Machine-learning estimates, not calculations

ferroelectric orthorhombic hafnium(IV) oxide, Si–vacancy defect pair (Si_O–V_Hf) by ML-estimated HSE (remark: shallow levels aren't counted) => transition level (−2/−4) below E_c 1.98 eV